Estimates for ideal, clean interfaces

orthorhombic ScGe(111)/orthorhombic NiSi(001) junction by ML-predicted r2SCAN+rVV10 -> separation work 2.58 J m⁻²
In(101)/GaN(10−10) (wurtzite type) by ML-predicted r2SCAN+rVV10 (remark: this method failed its lab check) -> ideal work of separation (W_sep) 1.28 J m⁻²
P-3m1 Ta2C(01-11) on Fm-3m DyH2(111) by ML-predicted r2SCAN+rVV10 -> separation work 2.25 J m⁻²
rhombohedral Ca2PI(0001)/chalcopyrite AgAlTe2(101) junction by ML-predicted r2SCAN+rVV10 -> separation work 0.22 J m⁻²
Pm-3m BaMoO3(100) on P-6m2 NbN(10-10) by ML-predicted r2SCAN+rVV10 -> separation work 2.45 J m⁻²
Li(110)/Si3N4(10−10) (β-silicon nitride structure) by ML-predicted r2SCAN+rVV10 (remark: this method failed its lab check) -> ideal work of separation (W_sep) 1.8 J m⁻²
CuPd(110)/MgF2(110) (rutile type) by ML-predicted r2SCAN+rVV10 (remark: this method failed a lab check: a work of adhesion's change between two substrates) -> ideal work of separation (W_sep) 0.61 J m⁻²
Fd-3m LaNi2(110) on Fm-3m K2S(110) by ML-predicted r2SCAN+rVV10 (remark: this method failed a lab check: work of separation) -> separation work 0.96 J m⁻²